Estimates for ideal, clean interfaces

surrogate r2SCAN+rVV10 run on film of In (001) on BaTe₂ (112) (remark: this method failed a lab check: work of separation) finished: separation work = 0.75 J/m2
surrogate r2SCAN+rVV10 run on film of Mo₃B₂ (100) on KGa₃ (112) (remark: this method failed a lab check: work of separation) finished: separation work = 2.72 J/m2